Compound	Method	Remark	Valence band offset Ev(MgS) − Ev(Zn₀.₉₃₇₅Mg₀.₀₆₂₅S) [eV]
MgS/Zn0.9375Mg0.0625S on GaAs(001)	ML-HSE06+SOC	this method failed a lab check	-1.12